Output of a DFT surrogate for materials that may not exist (not first-principles results):

We ran ML-r²SCAN+rVV10 on 1L phosphorene/Os (0001) and found that its unrelaxed interfacial cleavage energy is 3.72 J m⁻².
When 1L BiOI/TaN (100) is calculated with ML-r²SCAN+rVV10, the unrelaxed interfacial cleavage energy is 0.85 J m⁻².
When 1L α-In2Se3 (tetrahedral In down)/Pd (110) is calculated with ML-r²SCAN+rVV10, the unrelaxed interfacial cleavage energy is 1.66 J m⁻².
We ran ML-r²SCAN+rVV10 on 1L GaS/Mo (111) and found that its unrelaxed interfacial cleavage energy is 2.59 J m⁻².
We ran ML-r²SCAN+rVV10 on 1L WSi2N4/NbN (100) and found that its unrelaxed interfacial cleavage energy is 0.57 J m⁻².
When 1L BiOBr/Pd (110) is calculated with ML-r²SCAN+rVV10, the unrelaxed interfacial cleavage energy is 0.84 J m⁻².
We ran ML-r²SCAN+rVV10 on monolayer WSi2N4 on Nb2CS2 and found that its unrelaxed interfacial cleavage energy is 0.34 J m⁻².
When 1L MoSi2N4/Re (0001) is calculated with ML-r²SCAN+rVV10, the unrelaxed interfacial cleavage energy is 0.48 J m⁻².
We ran ML-r²SCAN+rVV10 on monolayer SnS2 on Mg(0001) and found that its unrelaxed interfacial cleavage energy is 7.94 J m⁻².
We ran ML-r²SCAN+rVV10 on 1L SnSe2/PtTe and found that its unrelaxed interfacial cleavage energy is 0.31 J m⁻².
When 1L α-In2Se3 (octahedral In down)/RuO2 (110) is calculated with ML-r²SCAN+rVV10, the unrelaxed interfacial cleavage energy is 0.48 J m⁻².
When monolayer TiS3 on Ru(10-10) is calculated with ML-r²SCAN+rVV10, the unrelaxed interfacial cleavage energy is 4.37 J m⁻².